Estimates, from a fitted model

# ML-estimated high-frequency dielectric constant; ML-estimated Young's modulus [GPa]; ML-estimated atomic volume [Å³]; ML-estimated thermal conductivity [W/(cm K)]; ML-estimated band gap [electron-volts]
Fe0.2Cu0.8Cr2S4 (Fd-3m, No. 227) = 11, 95, 17.08, 0.0237, 0.77
CoSb2.25Sn0.75 = 29, 134, 22.6, 0.052, 0.12
IrN2 = 15, 514, 9.09, 1.04, 1.4
Zn(PO2)2 = 3.1, 58, 13.27, 0.0257, 5.3
LaZnF5 = 2.4, 80, 13.08, 0.0169, 7.8
ZnNiS2 = 9, 85, 16.87, 0.0450, 1.2
NiSe2O5 = 3.7, 69, 13.38, 0.0302, 3.9
LaZn4P12 = 12, 111, 19.31, 0.0271, 1.0